Surrogate-model predictions

formula & space group & system & theory & remark & result \\
\hline
3C-silicon carbide & F-43m & defect pair of a F atom occupying a C lattice site and a N atom occupying a Si lattice site & estimated HSE06 & shallow levels aren't counted & transition level below conduction band (+1/0) 0.45 eV \\
zirconium silicate (ZrSiO4) & I41/amd & vacancy-mediated S diffusion on the O sublattice, zircon-type, q = 0 & ML-HSE06 & - & migration barrier 4.12 eV \\
hafnium silicate (HfSiO4) & I41/amd & defect pair of a Lu atom occupying a Hf lattice site and a vacant Si site & estimated HSE06 & - & binding energy (positive if they attract) (Lu_Hf(-1) + v_Si(0) → Lu_Hf–v_Si(-1)) 0.26 eV \\
periclase (magnesium oxide) & - & defect pair of a Nb atom occupying a Mg lattice site and an interstitial H atom & estimated HSE06 & shallow levels aren't counted & transition level above valence band (+1/0) 4.5 eV \\
HfZrO4 & Pc & Mg migration by the interstitial mechanism, ordered ferroelectric, charge 0 & ML-r²SCAN & - & migration barrier 1.33 eV \\
β-gallium oxide & C2/m & defect pair of a Ti atom occupying a Ga lattice site and an interstitial F atom & estimated HSE06 & shallow levels aren't counted & transition level above valence band (+1/0) 0.78 eV \\
alpha-alumina & - & defect pair of a Cl atom occupying an O lattice site and a Ge atom occupying an Al lattice site & ML-HSE06 & - & binding energy (positive if they attract) (Fermi level at the valence band's top) -0.36 eV \\
boron arsenide (BAs) & F-43m & diffusion of interstitial Hf, zinc-blende, q = +2 & ML-estimated r²SCAN & - & migration barrier 2.34 eV \\